Estimates, from a fitted model

For each compound: ML-estimated band gap [eV]; ML-estimated compression modulus [gigapascals]; ML-estimated thermal conductivity [W/mK]
CsGa2CuSe4 | 1.81 31.3 1.0
calcium nitride bromide (Ca2NBr) (Pna2_1) | 3.05 62 3.4
Cs2Sn1.43Ge0.57Se5 | 1.90 13.4 0.48
NaZn2P3O10 | 6.04 62 1.8
indium oxyiodide (InOI) | 2.59 32.6 2.8
Ag1.6Ga0.0625Cr1.1875Sn0.98Se4 | 0.68 54 0.50
Ba2NaAg3S5 | 1.31 43.9 0.52
KBiP2O7 | 4.03 44.6 1.7
EuCo0.6Mn0.4O3 | 1.26 166 2.8
LiInTe2O6 | 4.12 49.3 1.6
ZnDyGaS4 | 2.99 61 2.1
Gd0.1Sm0.9S1.95 | 2.00 82 1.3
RbFeGeTe4 (Ima2) | 0.64 16.2 0.8
Ca3NaSn2O6 | 3.23 70 2.0
Cd0.2Ga0.4Sb0.8Te0.6 | 0.69 35.7 1.2
Ba2BeGa2P4 | 1.38 54 2.0
Rb2Mg5.88Be0.12S7 | 4.20 37.8 1.9
Cs3Ga3Co6Se17 | 1.23 26.6 1.0
Zn0.66Mn0.34Te | 2.03 41.6 2.9
In10Ag3AsSe18 | 1.25 35.1 0.9
LiGa2AgS4 | 3.11 59 1.9
Ba3Ho2P4Se16 | 2.17 29.4 0.73
BaCr2S2O2 | 1.63 83 2.2
In0.52Ga0.48P | 1.91 78 18
Ba3Sn0.81Bi2.19Se8 | 0.78 39.0 0.42
NbO0.89B0.05N0.95 | 2.02 300 8
Pb0.2Sn0.8Se | 0.44 43.6 0.79
V1.84Mn0.16K3TbO8 | 2.81 50.1 2.0
CsScTe3O8 | 3.80 33.7 1.1
YV2IO9 | 2.72 66 1.7
Sr6Mn2B6S19 | 2.72 42.8 1.3
Tl2Cd2PtI8 | 2.04 15.6 0.32